Source of all values: a machine-learned model estimating the named method's output, not calculations or measurements. Some random noise has been added.

Modelling substitutional S in the interfacial region of amorphous Sc0.9Al0.1O1.5/Si(001) (remark: an idealized interface; a learned potential made the glass) with ML-predicted r2SCAN, one finds that the segregation energy (best interface site versus semiconductor bulk, negative values favour pile-up) is -1.48 eV.
The ML-predicted r2SCAN data give the impurity-modified work of separation for Cu(001) on TiC(110) (rock salt structure) with 5.0e14 atoms/cm² of Si where the two meet (remark: not checked against measurements) as 2.5 J/m2.
Next is a single Cu interstitial at the boundary between Si(001) and a film of ZrIr2 (remark: an idealized interface), where ML-predicted r2SCAN puts the segregation energy (dopant energy at the best interface site minus that inside the semiconductor) at about -0.8 eV.
The short answer is that the ML-predicted r2SCAN relaxed work of adhesion for AgMg(110) on aluminium diboride-type ScB2(10-11) with 6.0e14 atoms/cm² of S where the two meet (remark: not checked against measurements) is about 0.9 J/m².
If you need the work of separation for In(101) deposited over 5.0 atoms of S per square nanometre on C-ended W2C(110) (ζ-Fe2N structure) (remark: this method has passed no lab check, and failed one on pairs that react), ML-predicted r2SCAN+rVV10 gives 1.3 J/m2.
The entry for the interface between Be(0001) and rutile-type MgF2(101) containing S at an areal density of 5.9 nm^-2 (remark: this method failed a lab check: a work of adhesion's change between two substrates) records the ML-predicted r2SCAN+rVV10 relaxed interfacial work of separation as about 0.2 J/m².
In the ML-predicted r2SCAN description of CuAl2 on Si(001) with P on the Si sublattice at the interface (remark: an idealized interface), the interface segregation energy (referenced to the dopant inside the semiconductor, negative if the best interface site attracts it) is -1.2 eV.
